Rough figures, taken from calculations and perturbed at random

According to approximate hybrid DFT (HSE06), the (N_O–S_O) defect complex in zincite (ZnO) (remark: N_O–S_O can rearrange into a lower defect; the host may rearrange around N_O(+3)) has a binding energy (positive if they attract) (N_O(+3) + S_O(0) → N_O–S_O(+3)) of 0.57 eV.
According to approximate hybrid DFT (HSE06), the (Sc_Zr–Si_Zr) defect complex in m-ZrO2 (remark: some electrons of Sc_Zr–Si_Zr(-2) may be the host's own) has a binding energy (positive if they attract) (Sc_Zr(-1) + Si_Zr(-1) → Sc_Zr–Si_Zr(-2)) of 0.01 eV.
At the approximate hybrid DFT (HSE06) level, Li on Mg's site next to Li on Mg's site in MgO (space group Fm-3m) shows a binding energy (positive if they attract) (between neutral defects) of 0.42 eV.
At the approximate hybrid DFT (HSE06) level, Li on Ga's site next to S on O's site in β-Ga2O3 (space group C2/m) shows a binding energy (positive if they attract) (between neutral defects) of 2.2 eV.